## ScMgHf2 (P4mm)
ML-r²SCAN results
DOS(EF): 0.80 per eV per atom

## Sc2AuSi2 (P4/mbm)
ML-r²SCAN results
Young's modulus: 182 GPa

## CsScMo2O8 (I-4)
ML-r²SCAN results
energy difference between the first and second conduction bands: 0.12 eV

## ErZnAl (P6_3/mmc)
ML-r²SCAN results
cohesion energy: 3.60 eV atom⁻¹